Rough figures, taken from calculations and perturbed at random

formula  symmetry  case  functional  remark  result
2H-aluminum nitride  -  Ga substitutional on Al complexed with the N self-interstitial (Ga_Al–N_i)  approximate HSE06  -  transition level below conduction band (0/-1) 3.11 eV
wurtzite gallium nitride  -  B substitutional on Ga complexed with a C substitutional on Ga (B_Ga–C_Ga)  approximate HSE06  -  transition level above valence band (+2/+1) 1.44 eV
HfO2 (hafnium oxide)  P2_1/c  O-vacancy-assisted migration of O-site F, monoclinic, +3 charge state  approximate r2SCAN  The guest and the vacancy have formal charges of one sign, so they may repel, and be kept together only by the definition  migration barrier (within the (1 0 0) plane) 1.79 eV
beta-gallium oxide  -  Hf substitutional on Ga complexed with a Sn substitutional on Ga (Hf_Ga–Sn_Ga)  approximate HSE06  -  binding energy (positive if they attract) (Fermi level at mid-gap) -0.31 eV
tetragonal rutile tin dioxide  -  In substitutional on Sn (In_Sn)  approximate HSE06  -  transition level above valence band (0/-1) 0.34 eV
m-zirconia  -  Hf substitutional on Zr complexed with a Ti substitutional on Zr (Hf_Zr–Ti_Zr)  approximate HSE06  -  transition level below conduction band (-1/-2) -0.15 eV
SiC (silicon carbide)  P6_3mc  Si-vacancy-assisted migration of Si-site Se, 4H, +1 charge state, unpaired electrons: 1  approximate HSE06  -  migration barrier (within the (0 0 1) plane) 6.7 eV
InGaZnO4 (IGZO)  P2/m  Sn substitutional on Ga complexed with a W substitutional on In (Sn_Ga–W_In), an ordered alloy  approximate HSE06  Sn_Ga–W_In(+4) can rearrange into a lower defect; Sn_Ga–W_In(+4) may not be converged; W_In(+3) may not be converged  binding energy (positive if they attract) (Sn_Ga(+1) + W_In(+3) → Sn_Ga–W_In(+4)) -0.71 eV
rutile germanium dioxide  -  Al substitutional on Ge complexed with an Al substitutional on Ge (Al_Ge–Al_Ge)  approximate HSE06  -  binding energy (positive if they attract) (Fermi level at the conduction band's bottom) -0.25 eV
diamond cubic Si  Fd-3m  Al on Si's site next to Sn on Si's site  approximate HSE06  -  binding energy (positive if they attract) (Fermi level at the conduction band's bottom) 0.02 eV
beta-silicon nitride  -  O at an interstitial site complexed with O at an interstitial site (O_i–O_i)  approximate HSE06  O_i–O_i can rearrange into a lower defect; the host may rearrange around O_i(-2)  binding energy (positive if they attract) (O_i(-2) + O_i(0) → O_i–O_i(-2)) 1.58 eV
α-alumina  -  Ti substitutional on Al complexed with a Zn substitutional on Al (Ti_Al–Zn_Al)  approximate HSE06  -  binding energy (positive if they attract) (Fermi level at the valence band's top) -0.5 eV
InP (indium phosphide)  F-43m  P-vacancy-assisted migration of P-site As, zinc-blende, +1 charge state  approximate r2SCAN  -  migration barrier (in all three dimensions) 2.09 eV
alpha-germanium  -  Ga substitutional complexed with a N substitutional (Ga_Ge–N_Ge)  approximate HSE06  -  binding energy (positive if they attract) (Ga_Ge(-1) + N_Ge(0) → Ga_Ge–N_Ge(-1)) 0.48 eV
HfZrO4 (HZO)  Pc  F substitutional on O complexed with a N substitutional on O (F_O–N_O), an ordered alloy  approximate HSE06  -  binding energy (positive if they attract) (F_O(-1) + N_O(-1) → F_O–N_O(-2)) -0.41 eV
cubic Y2O3  Ia-3  Zr on Y's site next to a vacancy of O  approximate HSE06  at or just beyond a band edge in HSE06  transition level above valence band (-2/-3) 5.85 eV
h-BN  P63/mmc  Al on B's site next to N on B's site  approximate HSE06  -  binding energy (positive if they attract) (between neutral defects) 0.35 eV
alpha-quartz silica  P3_221  F substitutional on O complexed with a F substitutional on O (F_O–F_O)  approximate HSE06  -  transition level below conduction band (0/-2) 0.8 eV
2H-tungsten disulfide  -  C substitutional on S complexed with a W-site vacancy (C_S–V_W)  approximate HSE06  -  binding energy (positive if they attract) (between neutral defects) 1.51 eV
HfSiO4  I41/amd  Si on Hf's site next to Si on Hf's site  approximate HSE06  -  binding energy (positive if they attract) (Si_Hf(+1) + Si_Hf(+1) → Si_Hf–Si_Hf(+2)) 1.8 eV
cubic diamond (carbon)  -  B-vacancy complex (B_C–V_C)  approximate HSE06  -  binding energy (positive if they attract) (Fermi level at the valence band's top) 3.22 eV